Machine-learning estimates (not first-principles results)

K3BiTe3 [P213] by ML-r2SCAN meta-GGA → static εr 9.8
MgV3O8 [P1] by ML-r2SCANh → static εr 15.8
terbium orthoferrite [Pnma] by ML-r2SCAN meta-GGA → static εr 24.7
CaMoO4 [P2/c] by ML-r2SCAN meta-GGA → static εr 14.4
KGa2Br4Cl [P21/m] by ML-r2SCAN and r2SCAN+rVV10 → static εr 7.6
Cu2CdSiS4 [P-1] by ML-r2SCAN and r2SCAN+rVV10 → static εr 9.3
Ba3As2S8 [R-3m] by ML-r2SCAN+rVV10 → static εr 13.4
CaPaBi2 [R-3m] by ML-r2SCAN meta-GGA → static εr 25.6